Estimated by a model fitted to DFT

4H-SiC [P63mc], complex of an I_C substitution and N substituting for C
functional: ML-estimated HSE06
remark: shallow levels aren't counted
thermodynamic +2/0 level above the valence band: 2.35 eV

InGaZnO4 [P2/m], vanadium migration by the interstitial mechanism, ordered crystalline, charge +3
functional: surrogate r2SCAN
migration barrier: 1.18 eV

tetragonal SrTiO3, Ni on interstitial sites, q = +2
functional: ML-predicted r2SCAN
rate-limiting migration barrier: 1.42 eV

WC-type TaN, N-site Se with an adjacent N vacancy
functional: ML-r2SCAN
energy barrier for diffusion (excluding formation): 5.32 eV

diamond, F occupying one C site immediately neighbouring one Mg atom in place of a host C atom
functional: ML-HSE06
remark: shallow levels aren't counted
-1/-2 charge-state transition energy above the VBM: 4.67 eV

wurtzite AlN [P63mc], Sb_Al substitutional defect and Cl substituting for N side by side
functional: ML-estimated HSE06
binding energy for E_F pinned at the conduction band's bottom: 2.28 eV

beta-Si3N4, B on Si's site next to Cd on Si's site
functional: ML-HSE06
binding energy (positive if they attract) (B_Si(-1) + Cd_Si(-1) → B_Si–Cd_Si(-2)): 0.08 eV

zinc-blende GaSb, O replacing a Sb atom paired with a missing Sb atom
functional: estimated HSE06
binding energy (positive if they attract) (Fermi level at the valence band's top): 0.39 eV

bixbyite In2O3, substitutional C on the In site with substitutional Ta on the In site as its nearest neighbour
functional: ML-predicted HSE06
remark: shallow levels aren't counted
transition level above valence band (+2/+1): 2.56 eV

θ-Al2O3, Hf on Al's site next to interstitial Cu
functional: ML-HSE06
fixed-charge binding energy (q = 0): 1.58 eV

h-BN [P63/mmc], nearest-neighbour configuration of the Mg-on-B substitution and one C atom in place of a host B atom
functional: ML-HSE06
reaction energy gain for C_B(+1) + Mg_B(0) → C_B–Mg_B(+1): 1.13 eV

2H-MoS2, nearest-neighbor pair of substitutional F on the S sublattice and Ag replacing a Mo atom
functional: ML-estimated HSE06
energy released by the reaction Ag_Mo(-2) + F_S(0) → Ag_Mo–F_S(-2): 1.64 eV

monoclinic HfO2, Na_Hf substitutional defect directly beside W at a site normally held by Hf
functional: ML-estimated HSE06
reaction energy gain for Na_Hf(-3) + W_Hf(0) → Na_Hf–W_Hf(-3): 0.17 eV

wurtzite GaN, F on N's site next to a vacancy of N
functional: ML-predicted HSE06
reaction energy gain for F_N(0) + v_N(+1) → F_N–v_N(+1): 0.74 eV

Cu2O [Pn-3m], migration of interstitial Ge, cuprite, charge 0
functional: ML-predicted HSE06
migration energy: 0.46 eV

Hf0.5Zr0.5O2 in hafnia's polar orthorhombic form, with Hf and Zr in alternate (001) planes, Re_Zr-Re_Zr pair
functional: ML-HSE06
charge-conserving binding energy for Re_Zr(-2) + Re_Zr(-2) → Re_Zr–Re_Zr(-4): 0.09 eV

silicon, Co_i defect and Pt at a site normally held by Si side by side
functional: ML-predicted HSE06
complex binding energy for total charge 0: 0.99 eV

hexagonal La2O3, complex of substitutional Li on the La sublattice and an O_i interstitial
functional: ML-predicted HSE06
pair binding energy (Li_La(0) + O_i(0) → Li_La–O_i(0)): 0.98 eV

sinoite (Si2N2O), nearest-neighbor pair of a H interstitial and interstitial Be
functional: ML-estimated HSE06
remark: shallow levels aren't counted
transition level above valence band (+1/-1): 5.26 eV

argutite (GeO2), Cu_i interstitial paired with interstitial fluorine
functional: surrogate HSE06
energy released by the reaction Cu_i(+1) + F_i(-1) → Cu_i–F_i(0): 0.9 eV

bulk 2H-WSe2, B on W's site next to interstitial Cu
functional: ML-HSE06
pair binding energy (B_W(-3) + Cu_i(+1) → B_W–Cu_i(-2)): 1.64 eV

α-quartz SiO2 [P3221], K_i-Si_i pair
functional: ML-predicted HSE06
energy gain upon K_i(-1) + Si_i(0) → K_i–Si_i(-1): 1.91 eV

zircon-type ZrSiO4, Zn on Zr's site next to a vacancy of Si
functional: estimated HSE06
remark: shallow levels aren't counted
0/-1 level, VBM-referenced: 1.24 eV

monoclinic ZrO2, single Ta atom replacing Zr and substitutional Ba on the Zr site on neighbouring sites
functional: ML-HSE06
binding energy at E_F = the conduction band's bottom: 0.17 eV

Sc2O3 [Ia-3], Re on the Sc site paired with a Sc vacancy with charge -4, bixbyite
functional: ML-r2SCAN
kinetic barrier to long-range diffusion: 2.83 eV

zinc-blende AlAs, single Be atom replacing Al in the first coordination shell of substitutional La on the Al site
functional: ML-estimated HSE06
remark: shallow levels aren't counted
(0/-1) level measured from the valence band maximum: 0.09 eV

rhombohedral LiTaO3, Co_i^0
functional: surrogate r2SCAN
migration enthalpy: 0.78 eV

zinc-blende gallium(III) arsenide, gallium-on-arsenic antisite paired with vanadium at an interstitial site
functional: ML-estimated HSE06 hybrid DFT
E_bind (positive means attraction) for (Ga_As-vanadium_i)⁻¹ from Ga_As⁻² + vanadium_i⁺¹: 1.3 eV

litharge-type SnO, nearest-neighbor pair of interstitial F and a S_O substitution
functional: ML-HSE06
binding energy (Fermi level at mid-gap): 0.22 eV

β-Ga2O3, F at an interstitial site and Br at a site normally held by O on neighbouring sites
functional: estimated HSE06
remark: shallow levels aren't counted
+2/+1 thermodynamic level (from VBM): 0.43 eV

bixbyite Y2O3, In_Y-Ta_Y complex
functional: surrogate HSE06
remark: shallow levels aren't counted
thermodynamic 0/-1 level above the valence band: 5.09 eV

zinc-blende InP [F-43m], F_P-O_P pair
functional: estimated HSE06
binding energy (Fermi level at the conduction band's bottom): 0.73 eV